# Values estimated by a neural network for possibly hypothetical materials (not simulated directly)

ML-r²SCAN run on cubic Hf4Rh7Ge6 [Im-3m] finished: plasma frequency ωp = 2.19 eV
ML-r²SCAN run on crystalline Ti3HfN4 on amorphous HfO2 with 2 O/nm² between them (remark: a learned potential made the glass) finished: W_sep (unrelaxed) = 3.53 J m⁻²
ML-r²SCAN+rVV10 with HSE06 band edges run on Pna21 BiInO3(110) on Fd-3m Ge(100) finished: ΔEv (film relative to the substrate) = -2.47 eV
ML-r²SCAN run on orthorhombic Sr6Al16Sn6B3Ru [Pnnm], (110) surface finished: workfunction = 3.57 eV
ML-r²SCAN run on amorphous ZrO2 with an InOs metal gate (remark: a learned potential made the glass; this method failed a lab check) finished: effective workfunction Φ_eff = 3.99 eV
ML-r²SCAN run on monoclinic IrPt2Zn6 [C2/m] finished: plasma frequency ωp = 5.55 eV
ML-r²SCAN run on orthorhombic YMn2Co2Sn [Fmm2], (110) surface finished: workfunction = 3.66 eV
ML-r²SCAN run on amorphous Al2O3 with a crystalline Ir3Pt metal gate (remark: a learned potential made the glass) finished: W_sep (unrelaxed) = 1.22 J m⁻²